Output of a DFT surrogate for possibly hypothetical materials

| Compound | Symmetry | System | Method | Remark | Acceptor level (-1/0) above Ev [eV] |
|---|---|---|---|---|---|
| hafnium nickel tin | F-43m | aluminum incorporated on the tin sublattice | ML-HSE06 | further charges may be stable | 0.01 |